Estimated by a model fitted to DFT

At the ML-predicted r2SCAN+rVV10 level, tetragonal Si3Ge(110) [diamond structure (100)]/tetragonal Sr2ZnN2(001) shows a separation work of 2.06 J m-2. At the ML-predicted r2SCAN+rVV10 level, tetragonal V5Si3(100)/cubic LaCd(110) shows a separation work of 2.74 J m-2. According to ML-predicted r2SCAN+rVV10, hexagonal Mg(0001)/fcc Pb(100) has a separation work of 1 J m-2. According to ML-predicted r2SCAN+rVV10, TiN(001) on CaWO4(112) (scheelite structure) (remark: this method failed a lab check: a work of adhesion's change between two substrates) has an ideal work of separation (W_sep) of 0.75 J m-2. At the ML-predicted r2SCAN+rVV10 level, Pm-3m Sc3InN(110) on Fm-3m NdSb(100) shows a separation work of 1.34 J m-2. At the ML-predicted r2SCAN+rVV10 level, α-GaGeTe(0001)/tetragonal SnF4(001) shows a separation work of 0.21 J m-2. According to ML-predicted r2SCAN+rVV10, cubic SrTiO3(100)/trigonal La2O2S(01-11) has a separation work of 1.51 J m-2. According to ML-predicted r2SCAN+rVV10, a film of Nb(110) on tugarinovite-structured MoO2(−101) (remark: this method has passed no lab check, and failed one on pairs that react) has an ideal work of separation (W_sep) of 3.35 J m-2. According to ML-predicted r2SCAN+rVV10, cubic La(111)/cubic NaF(100) (remark: this method failed a lab check: work of separation) has a separation work of 0.53 J m-2. According to ML-predicted r2SCAN+rVV10, cubic PtSn2(111)/rutile RuO2(101) has a separation work of 1.27 J m-2. At the ML-predicted r2SCAN+rVV10 level, CsCl-type HoHg(111)/cubic TbNiSb(100) (remark: this method failed a lab check: work of separation) shows a separation work of 2.42 J m-2. At the ML-predicted r2SCAN+rVV10 level, half-Heusler NbFeSb(100)/spinel ZnRh2O4(100) shows a separation work of 3.95 J m-2. According to ML-predicted r2SCAN+rVV10, Fm-3m TiC(100) on P4/mmm NbRu(111) has a separation work of 3.49 J m-2. According to ML-predicted r2SCAN+rVV10, C2/m Ta2Te3(20-1) on R-3m PdCoO2(01-12) has a separation work of 0.65 J m-2. According to ML-predicted r2SCAN+rVV10, R-3m Ti8C5(0001) on Fd-3m LuIr2(111) has a separation work of 5.62 J m-2. According to ML-predicted r2SCAN+rVV10, hexagonal MnBi(10-10)/orthorhombic LaYO3(001) (remark: this method failed a lab check: work of separation) has a separation work of 1.3 J m-2. At the ML-predicted r2SCAN+rVV10 level, P-3m1 Ag2F(10-10) on Fm-3m Ag(100) shows a separation work of 1.76 J m-2. At the ML-predicted r2SCAN+rVV10 level, orthorhombic RuSb2(010)/orthorhombic Ag2SO4(001) shows a separation work of 1.1 J m-2. At the ML-predicted r2SCAN+rVV10 level, cubic Cs2GeF6(111)/orthorhombic PtO2(100) shows a separation work of 0.27 J m-2. According to ML-predicted r2SCAN+rVV10, hexagonal TaSi2(10-10)/cubic CdTe(100) (remark: this method failed a lab check: work of separation) has a separation work of 1.31 J m-2. At the ML-predicted r2SCAN+rVV10 level, cubic TlBr(110)/cubic YNiBi(110) shows a separation work of 1.03 J m-2. According to ML-predicted r2SCAN+rVV10, orthorhombic IrSi(101)/tetragonal Sr2ZnN2(110) (remark: this method failed a lab check: work of separation) has a separation work of 1.69 J m-2. At the ML-predicted r2SCAN+rVV10 level, Ag(001) on YAlO3(010) (orthorhombic perovskite structure) (remark: this method failed a lab check: a work of adhesion's change between two substrates) shows an ideal work of separation (W_sep) of 1.41 J m-2. According to ML-predicted r2SCAN+rVV10, tetragonal AlInP2(100) [zincblende (110)]/cubic SiGe(110) has a separation work of 2.55 J m-2.